Estimated by a model fitted to DFT

estimated r²SCAN+rVV10 gives Ti(0001) on TiC(110) (rock salt structure) (remark: this method has passed no lab check, and failed one on pairs that react) a work of separation (WoS) of 5.7 J/m².
estimated r²SCAN+rVV10 predicts that Im-3m Fe(110) on Pnnm NiSb2(110) has a work of interfacial separation of 3.2 J/m².
estimated r²SCAN+rVV10 predicts that Zr(10-11) with a Ca(110) overlayer has a work of interfacial separation of 1.7 J/m².
estimated r²SCAN+rVV10 predicts that hexagonal Co(10-10) with a NbGe2(10-11) overlayer has a work of interfacial separation of 3.4 J/m².
estimated r²SCAN+rVV10 predicts that MnS(100) with a Cu(100) overlayer (remark: this method failed a lab check: work of separation) has a work of interfacial separation of 1.4 J/m².
estimated r²SCAN+rVV10 gives In(110) with a TmIn3(110) overlayer a work of interfacial separation of 1.4 J/m².
estimated r²SCAN+rVV10 gives rhombohedral LaAlO3(0001) with a RuAs2(010) overlayer a work of interfacial separation of 1.1 J/m².
estimated r²SCAN+rVV10 predicts that Fm-3m PbTe(110) on Fd-3m Si(100) has a work of interfacial separation of 1.2 J/m².
estimated r²SCAN+rVV10 predicts that P-3m1 MgBe2N2(0001) on P3121 GeO2(10-11) has a work of interfacial separation of 1.8 J/m².
estimated r²SCAN+rVV10 gives Ca4Sb2O(001) with a PtSe2(0001) overlayer (remark: this method failed a lab check: work of separation) a work of interfacial separation of 0.6 J/m².
estimated r²SCAN+rVV10 gives LiF(100) with a Co3O4(100) overlayer a work of interfacial separation of 0.8 J/m².
estimated r²SCAN+rVV10 predicts that CuZn(110) deposited on Sr-terminated SrZrO3(101) (remark: this method failed a lab check: a work of adhesion's change between two substrates) has a work of separation (WoS) of 1.1 J/m².
estimated r²SCAN+rVV10 predicts that Pm-3m PrCd(111) on P6222 NbSi2(0001) has a work of interfacial separation of 2.5 J/m².
estimated r²SCAN+rVV10 predicts that WN(0001) with a RuAl(100) overlayer has a work of interfacial separation of 6.8 J/m².
estimated r²SCAN+rVV10 gives cubic GaN(110) with a LuVO4(100) overlayer a work of interfacial separation of 0.7 J/m².
estimated r²SCAN+rVV10 predicts that Ibam Ti6Ge5(010) on Pnma PtSi(101) has a work of interfacial separation of 3.1 J/m².
estimated r²SCAN+rVV10 gives AlF3(11-20) with a SiO2(100) [P41212] overlayer a work of interfacial separation of 2 J/m².
estimated r²SCAN+rVV10 predicts that LaScO3(111) with a CuAl2(211) overlayer (remark: this method failed a lab check: work of separation) has a work of interfacial separation of 1.6 J/m².
estimated r²SCAN+rVV10 predicts that Ir4Si5(100) with a Pt2Te3(0001) overlayer has a work of interfacial separation of 0.8 J/m².
estimated r²SCAN+rVV10 predicts that Fm-3m Pb(110) on Fm-3m BaF2(110) (remark: this method failed a lab check: work of separation) has a work of interfacial separation of 0.3 J/m².
estimated r²SCAN+rVV10 predicts that Cmcm NiB(010) on P-6m2 TaN(11-20) has a work of interfacial separation of 3.5 J/m².
estimated r²SCAN+rVV10 predicts that Fm-3m SrS(100) on P213 RuGe(100) has a work of interfacial separation of 1 J/m².
estimated r²SCAN+rVV10 predicts that Cmcm YSi(111) on P6/mmm ScB2(0001) has a work of interfacial separation of 3.7 J/m².
estimated r²SCAN+rVV10 gives HoHg(110) with a NiB(111) overlayer a work of interfacial separation of 2.8 J/m².